Rough figures, taken from calculations and perturbed at random

At the approximate HSE06 level, one Al atom in place of a host Zn atom and a vacancy left by a missing Zn atom on neighbouring sites in sphalerite (ZnS) shows a charge-neutral pair binding energy of 2.96 eV.
According to approximate HSE06, the Si-on-Ga substitution with substitutional Al on the Ga site as its nearest neighbour in InGaZnO4 (P2/m) (an ordered alloy) has a neutral-state association energy of 0.19 eV.
According to approximate HSE06, a complex of Nb replacing a Ti atom and a vacant Ti site in tetragonal SrTiO3 (I4/mcm) (remark: sensitive to the host's soft mode; the perfect host can distort, which the reference lacks; Nb_Ti–v_Ti can rearrange into a lower defect; v_Ti can rearrange into a lower defect) has a binding energy when E_F lies at the conduction band's bottom of 0.12 eV.
At the approximate HSE06 level, W on In's site next to interstitial O in bixbyite In2O3 shows a binding energy of the neutral pair of 3.29 eV.
At the approximate HSE06 level, a complex of arsenic in place of one germanium atom and a hydrogen atom at an interstitial site in diamond-cubic Ge shows a binding energy of the neutral pair of 1.83 eV.
At the approximate HSE06 level, the 1NN complex of a single Al atom replacing Si with the F interstitial in silicon shows a binding energy with the Fermi level at the conduction band's bottom of 0.51 eV.
At the approximate HSE06 level, a single H interstitial with substitutional B on the Si site as its nearest neighbour in hafnon, HfSiO4 shows a stabilization energy of the pair in B_Si(-1) + H_i(-1) → B_Si–H_i(-2) of -0.85 eV.
At the approximate HSE06 level, the nearest-neighbour pair of substitutional As on the C site and one As atom in place of a host C atom in diamond (remark: As_C–As_C(-1) has rearranged away from the named sites; the host may rearrange around As_C–As_C(-1); As_C–As_C(-1) may not be converged) shows a binding energy (positive if they attract) (As_C(0) + As_C(0) + e⁻ → As_C–As_C(-1)) of 2.12 eV.